Estimates from a network trained on simulations.

ML-r²SCAN+rVV10 run on Cs2CdI4 (P21/m) finished: Poisson's ratio = 0.325